Machine-learning estimates for real and hypothetical materials (not simulated directly)

CsCr5S8 (C2/m)
functional: ML-r²SCAN and HSE06
high-frequency dielectric constant: 7.6

Magnéli phase V7O13
functional: ML-r2SCAN meta-GGA
elastic shear modulus: 100 GPa

Sr2ZnNiO5 (11-20) surface (P-62m), from the bulk band edges
functional: ML-r2SCAN meta-GGA
IP: 4.3 eV

spinel nickel germanate, Ni_Ge + Ge_Ni antisite pair, charge: 0
functional: ML-r²SCAN+U
close anti-site pair energy: 2.9 eV

Ba6Cd11F34 (P-1)
functional: ML-r2SCAN meta-GGA
incompressibility: 72 GPa

amorphous Nb1O1.82N0.45 on GaSb
functional: ML-r²SCAN with hybrid band edges
remark: a learned potential made the glass; this method failed a lab check
conduction-band offset ΔEc (Nb1O1.82N0.45 relative to GaSb): 0.5 eV

Sc(0001) on top of Zr-terminated SrZrO3(101)
functional: ML-r²SCAN+rVV10
remark: this method failed a lab check
interfacial cleavage energy: 2.0 J/m²

Cu2BeSiSe4 (I-42m)
functional: ML-r2SCAN meta-GGA
effective mass of holes: 0.6 mₑ

Fr2BaCr2O8 (R-3m)
functional: ML-r2SCAN meta-GGA
effective mass of holes: 5 mₑ

Re3Ti deposited on ZrO2, interfacial oxygen 4.5 nm⁻²
functional: ML-r2SCAN meta-GGA
remark: a learned potential made the glass
unrelaxed work of adhesion: 3.7 J/m²

single-layer SnS on a CuZn(110) electrode
functional: ML-r²SCAN+rVV10 with HSE06 band edges
remark: this method failed a lab check
ΦBn: 1.0 eV

single-layer BiOI on a NbSe2 electrode
functional: ML-r²SCAN+rVV10 with HSE06 band edges
remark: this method failed a lab check
ΦBn: 0.9 eV